Task: estimate the ML-HSE result for GdYO3 (space group #11).
Answer: estimated energy band gap 4.79 eV

Task: estimate the ML-HSE result for Ag3InTiSe4 (space group #215).
Answer: estimated energy band gap 2.13 eV

Task: estimate the ML-HSE result for MgHgZn2Se4 (space group Pn-3m).
Answer: estimated energy band gap 1.72 eV

Task: estimate the ML-HSE result for Ga3O4 (space group #15).
Answer: estimated energy band gap 3.58 eV